Estimates, from a fitted model

# ML-estimated specific resistance [μΩ cm]; ML-estimated volume per atom [Å³]; ML-estimated highest phonon frequency [THz]; ML-estimated linear thermal expansion coefficient [ppm/K]; ML-estimated ΔH_f [eV per atom]
Sm3Fe2Si3 is 220 19.61 10.5 11.2 -0.68
WZn2 is 46 14.46 8.46 11.5 0.03
Zr(CoP)2 (P-3m1) is 55 13.04 13.7 10.6 -0.94
Ir$_{0.2}$In$_{0.8}$Ni$_{2}$ intermetallic (P6$_{3}$/mmc) is 90 13.20 8.11 13.2 -0.16
LaCuAsO is 340 17.60 11.3 14.4 -1.96
LiDySi (lithium dysprosium silicide) is 110 19.82 10.9 12.9 -0.64
V$_{11}$Si$_{8}$ (vanadium silicide) is 140 13.21 15.6 9.9 -0.59
SiNi$_{5}$Al$_{2}$ is 47 11.53 12.4 12.7 -0.58
Zr$_{2}$BSe is 67 17.27 15.6 8.2 -1.25
LaTe$_{2}$Co$_{2}$C is 170 19.54 19.8 12.7 -0.55
Ba$_{0.95}$Eu$_{0.05}$AlSi (barium europium aluminum silicide) is 150 27.6 12.9 12.4 -0.49
GaLiSi$_{2}$Sr$_{2}$ is 100 24.0 11.8 14.9 -0.47
BaFeNiP$_{2}$ (barium iron nickel phosphide) (I4/mmm) is 65 18.59 10.8 12.6 -0.85
AsLuSi is 90 20.0 11.1 10.1 -0.89
Na$_{3}$Ge$_{11}$ (sodium germanide) is 53 23.0 8.08 18.1 -0.05
V$_{2}$AuC (vanadium gold carbide) is 54 12.32 18.9 9.1 -0.38
LaMnGe$_{3}$ (lanthanum manganese germanide) is 120 19.58 8.04 15.3 -0.55
ErRu2Ge2 is 49 17.26 8.93 10.5 -0.66
InS$_{0.69}$Ta$_{0.31}$ is 110 22.2 9.46 15.3 -0.66
ScPd$_{2}$Si$_{2}$ (scandium palladium silicide) is 28 15.71 13.8 12.2 -0.86
In$_{2}$Cu$_{2}$Ni intermetallic is 12 15.83 7.63 16.8 -0.13
YbRu$_{2}$Al$_{2}$ intermetallic is 61 16.90 11.3 10.1 -0.56
Mo$_{0.97}$W$_{0.03}$O$_{2}$ (molybdenum tungsten oxide) is 100 11.01 21.8 5.4 -2.05
La2Al4NiGe2 (I4/mmm) is 49 20.1 10.1 14.1 -0.72
V$_{3}$Pt$_{5}$ intermetallic is 40 14.36 6.96 9.7 -0.38
Ta$_{7}$Fe$_{3}$Te$_{8}$ (tantalum iron telluride) is 320 22.8 7.64 11.4 -0.33
NaAl0.99Ga0.01Si is 1900 21.3 11.9 21.7 -0.19
W$_{7}$C$_{3}$ (tungsten carbide) is 64 12.37 21.0 5.5 -0.05
CaHfAl$_{2}$Au$_{7}$ intermetallic is 56 17.88 7.55 15.5 -0.52
Cu$_{2}$AgSe$_{2}$ (copper silver selenide) is 190 18.93 6.67 17.4 -0.16